Estimated by a model fitted to DFT

formula; functional; remark; work of separation [J/m²]
P6/mmm YB2(10-10) on I4/mcm Fe2B(101); estimated r2SCAN+rVV10; -; 5.6
Ba(110) on TaN(110) (rock salt structure); estimated r2SCAN+rVV10; this method has passed no lab check, and failed one on pairs that react; 2.46